Estimated by a model fitted to DFT

Task: estimate the ML-estimated r²SCAN+rVV10 result for Pm-3m YAg(110) on Pnma IrSi(101).
Answer: work of separation 2.98 J/m²

Q: What does ML-estimated r²SCAN+rVV10 give for the FeNi3(111)/cubic La(111) interface?
A: The work of separation is 3.5 J/m².

Task: estimate the ML-estimated r²SCAN+rVV10 result for Fm-3m Al(110) on R-3m RbHoS2(0001) (remark: this method failed a lab check: work of separation).
Answer: work of separation 0.23 J/m²

Q: What does ML-estimated r²SCAN+rVV10 give for the VTc(100)/Li3PO4(101) interface (remark: this method failed a lab check: work of separation)?
A: The work of separation is 1.2 J/m².